Surrogate-model predictions

compound, case, theory, remark, ε(0/-1) − E_v [eV]
monoclinic hafnium dioxide, Ag replacing Hf adjacent to Zr replacing Hf (Ag_{Hf}–Zr_{Hf}), surrogate HSE06 hybrid DFT, shallow levels aren't counted, 0.89